Machine-learning estimates, not calculations

| formula | space group | system | theory | remark | result |
|---|---|---|---|---|---|
| monoclinic HfO2 | P21/c | S on O's site next to interstitial C | estimated HSE06 | shallow levels aren't counted | transition level above valence band (0/-2) 3.77 eV |
| GaAs | - | complex of Sc substituting for Ga and an As-on-Ga antisite (ScGa–AsGa) | surrogate HSE06 | shallow levels aren't counted | transition level above valence band (+1/0) 0.79 eV |
| SiC | F4̄3m | vacancy-assisted diffusion of substitutional Mo on Si sites, 3C, q = 0 | ML-predicted r2SCAN | - | migration barrier 5.04 eV |
| diamond cubic Si | Fd-3m | Sb on Si's site next to interstitial vanadium (V, which isn't a vacancy) | estimated HSE06 | shallow levels aren't counted | transition level above valence band (+2/+1) 0.63 eV |